Surrogate-model predictions

1. orthorhombic Si2N2O, single C atom replacing O next to Sc at a site normally held by Si: surrogate HSE06 binding energy with pair and constituents neutral 1.22 eV
2. SiC (space group P63mc), Mo substituting Si and migrating via a Si vacancy, q = +3, 4H: ML-predicted r2SCAN rate-limiting migration barrier 5.09 eV
3. wurtzite aluminium nitride (space group P63mc, #186), vanadium in an interstitial position paired with substitutional O on the N site: estimated HSE complex binding energy (O_N^• + vanadium_i^•• ⇌ (O_N-vanadium_i)^•••, positive = bound) -1.27 eV
4. quartz-type GeO2, Cr interstitial [+1]: ML-predicted r2SCAN migration enthalpy 0.32 eV
5. LaAlO3, diffusing Si interstitials in the +4 charge state, rhombohedral: estimated r2SCAN migration barrier 2.24 eV
6. θ-Al2O3, C_Al bound to a nearest-neighbour Al vacancy carrying total charge -2: estimated HSE06 migration barrier 3.41 eV
7. bulk 2H-MoS2, Se_S-Be_i pair: ML-predicted HSE06 binding energy with the Fermi level at the valence band's top -0.05 eV
8. rutile SnO2 (space group P42/mnm), As on O's site next to interstitial H: surrogate HSE06 energy released by the reaction As_O(+5) + H_i(+1) → As_O–H_i(+6) -1.38 eV
9. hexagonal GaN, one Si atom in place of a host N atom immediately neighbouring the F-on-N substitution: ML-predicted HSE06 binding energy (positive if they attract) (F_N(+2) + Si_N(0) → F_N–Si_N(+2)) 0.36 eV
10. diamond cubic Si (space group Fd-3m), Pd at a Si site paired with an extra, interstitial Si atom: estimated HSE06 (remark: shallow levels aren't counted) thermodynamic +2/+1 level above the valence band 0.15 eV
11. hexagonal BN, C on N's site next to Ge on B's site: ML-HSE06 binding energy (positive if they attract) (C_N(-1) + Ge_B(+1) → C_N–Ge_B(0)) 2.22 eV
12. β-Ga2O3, 1NN complex of substitutional Ba on the Ga site with the Se-on-O substitution: estimated HSE06 reaction energy gain for Ba_Ga(+1) + Se_O(+2) → Ba_Ga–Se_O(+3) 2.31 eV
13. zinc-blende ZnSe, interstitial Ti atom in charge state +4: ML-HSE06 hopping barrier for long-range diffusion 1.77 eV
14. α-quartz SiO2 (space group P3221), H at an interstitial site adjacent to Na on the Si sublattice: surrogate HSE06 (remark: shallow levels aren't counted) thermodynamic +2/+1 level above the valence band 0.33 eV
15. monoclinic HfO2, K_i-N_i complex: ML-estimated HSE06 (remark: shallow levels aren't counted) +2/0 thermodynamic level (from VBM) 2.27 eV
16. Hf0.5Zr0.5O2 in hafnia's polar orthorhombic form, with Hf and Zr in alternate (001) planes, In at a site normally held by Zr with an interstitial Fe atom as its nearest neighbour: surrogate HSE06 binding energy (positive if they attract) (In_Zr(-1) + Fe_i(-2) → In_Zr–Fe_i(-3)) 0.16 eV
17. zircon, ZrSiO4, Cu_Si-S_O pair: ML-predicted HSE06 (remark: shallow levels aren't counted) position of the 0/-1 level above the VBM 2.72 eV
18. wurtzite ZnO (space group P63mc), nearest-neighbor pair of Sb replacing a Zn atom and substitutional N on the O sublattice: ML-predicted HSE06 fixed-charge binding energy for N_O(-1) + Sb_Zn(+1) → N_O–Sb_Zn(0) 1.21 eV
19. bulk 2H-WSe2, Ga occupying one W site next to Ca at a site normally held by W: ML-predicted HSE06 energy lowering upon pairing, Ca_W(-1) + Ga_W(-1) → Ca_W–Ga_W(-2) 0.59 eV
20. ZrO2, S interstitial [0], tetragonal: ML-r2SCAN migration enthalpy 0.88 eV
21. zinc-blende ZnS (space group F-43m), P_Zn-F_i pair: ML-predicted HSE06 (remark: shallow levels aren't counted) thermodynamic 0/-2 level above the valence band 2.85 eV
22. B1 MgO, Ge on Mg's site next to interstitial Cr: surrogate HSE06 (remark: shallow levels aren't counted) transition level above valence band (0/-1) 5.69 eV
23. diamond-cubic Ge, Zn on the Ge sublattice immediately neighbouring Sn on the Ge sublattice: ML-HSE06 stabilization energy of the pair in Sn_Ge(0) + Zn_Ge(-2) + h⁺ → Sn_Ge–Zn_Ge(-1) 0.1 eV
24. HfSiO4 (space group I41/amd), N_int with charge -1, zircon-type: estimated HSE06 rate-limiting migration barrier 1.46 eV